Neural-network predictions for known or invented materials (not first-principles results).

* amorphous Si57N26W17 at 1.387 g/cm³: ML-r2SCAN+rVV10 (remark: a learned potential made the glass) formation energy -0.08 eV/atom
* PaTl2Te3O12 in R-3m, #166: ML-r2SCAN estimated band gap 0.00 eV
* In3SbAsP in P-3, #147: ML-HSE06 estimated band gap 0.20 eV
* (112) ZnNaAs surface in P4/nmm, #129: ML-r2SCAN ionization potential 3.80 eV
* LiF(110) covered by Ir(111): ML-r2SCAN+rVV10 with HSE06 band edges electron barrier 6.54 eV
* MoO3(100) covered by Cd(0001): ML-r2SCAN+rVV10 (remark: this method failed a lab check) work of separation 0.64 J/m²
* AuLa4Cl5 in I4/mmm, #139: ML-HSE06 estimated band gap 0.00 eV
* Ni5Ga3 on diamond(110): ML-r2SCAN with HSE06 band edges (remark: this method failed a lab check) electron barrier 4.24 eV